Estimates from a network trained on simulations for materials that may not exist:

With ML-r2SCAN+rVV10, we obtain for K7Ce6ScS20 in P4/nbm (temp. 300 K) a tunnelling percent of conductivity of 19.5.
Calculations on Rb2Be3S4 in Ibam (temp. 300 K) with ML-r²SCAN yield a tunnelling percent of conductivity of 5.2.
Calculations on CdSn3Te2Se5 in Cm (temp. 300 K) with ML-r2SCAN+rVV10 yield a tunnelling percent of conductivity of 7.3.
With ML-r2SCAN+rVV10, we obtain for Bi2Sn3Se6 in Pnma (temp. 300 K) a tunnelling percent of conductivity of 27.9.